Estimates, from a fitted model

# ML-estimated E_g [eV]; ML-estimated Debye temperature [K]; ML-estimated formation enthalpy per atom [eV/atom]
LuCs2Rb0.25K0.75F6, 9.51 226 -3.59
CsAg(SSe4)2, 1.92 142 -0.24
Zn2.4N4F0.6, 3.40 371 -0.19
NaIn0.81Fe0.19O2, 2.74 440 -1.86
Ga6Te10Pb0.8In0.2, 1.04 181 -0.48
Sm2ZrS5, 1.65 312 -2.16
LiAlCdF6, 8.66 415 -3.26
CsGa3Se8O21, 4.66 281 -1.29
In0.99Zn0.01Te0.01Sb0.99, 0.28 203 -0.14
Ca2WS5, 2.08 269 -1.43
RbCd(AlO2)3, 4.75 437 -2.85
Ba3WN4 [Pmn21], 2.22 234 -1.05
Ce0.73La0.27O1.915, 3.23 435 -3.81
BiSCl0.7I0.3, 1.72 154 -0.61
Sn0.9Ge0.1Se, 0.84 190 -0.43
Cs3.6Rb0.4Zr3Se14, 1.81 156 -1.17